formula	space group	case	functional	direction-averaged phonon thermal conductivity of the isotopically pure crystal at 300 K from the Boltzmann transport equation with r2SCAN [W m-1 K-1]
BaMg<sub>2</sub>MnTe<sub>4</sub>	Cmcm, no. 63	temperature: 300	ML-r²SCAN+rVV10	0.8